ML-r2SCAN predicts that the (111) surface plane of ScTaN2 (Pnma) has a WF of 3.36 eV.

ML-r2SCAN gives the (131) surface of CaIr4Ag (Cmmm) a CH3 adsorption energy (r2SCAN) of 0.18 eV.

ML-r2SCAN predicts that Sb at infinite dilution in iridium (Fm-3m) has an impurity solution energy relative to its pure element of 1.31 eV.

ML-r2SCAN+rVV10 predicts that KBiTiO4 (P21/c) has an estimated VBM–CBM gap of 3.48 eV.